Neural-network predictions for known or invented materials:

| formula | symmetry | functional | shear modulus [GPa] |
|---|---|---|---|
| trigonal Al3ZnAg2 | P-3 | ML-r2SCAN meta-GGA | 32.6 |
| MnAgP | R-3m | ML-r2SCAN meta-GGA | 26.0 |
| hexagonal CdZnSi4O10 | P6_3mc | ML-r2SCAN+U | 43.7 |
| Ca16PoTe3O16 | Cm | ML-r2SCAN+rVV10 | 46.2 |